Note: every value here is a machine-learned estimate of the named method's result; none was calculated or measured. Some random noise has been added.

Surrogate HSE06 | the complex formed when one C atom in an interstitial position joins a cluster of one As substituted next to a vacancy in diamond-cubic Ge (Fd-3m) | trap binding energy (last interstitial only, all species neutral, positive if trapped) | 4.1 eV
The surrogate r²SCAN prediction for the film-substrate work of separation (including relaxation, with the impurity remaining on the surface where it is more stable) of the Zn (0001)/NbB (111) boundary decorated with B impurities at 6.1e14 cm⁻² (remark: not checked against measurements) is 2.0 J/m^2.
If surrogate HSE06 is used for the Au(Al)–C(N) center in wurtzite aluminum nitride (P63mc), the resulting binding energy (positive if they attract) (between neutral defects) is 1.84 eV.
Using surrogate r²SCAN, we find that the relaxed separation energy per unit area for the Cu (111)-on-TeO2 (101) interface carrying 0.75 ML of O (remark: not checked against measurements) is about 0.01 J/m^2.
We consider Al (111) deposited over 2.3 B atoms per square nanometre on SnO2 (110) (remark: not checked against measurements), for which the surrogate r²SCAN relaxed film-substrate work of separation is 1.4 J/m^2.
At the surrogate r2SCAN+rVV10 level, the relaxed separation work for Pd (111)/ZnO (11-20) with C at a coverage of 0.85 ML between film and substrate (remark: this method failed a lab check: a work of adhesion's change between two substrates) is 0.90 J/m^2.
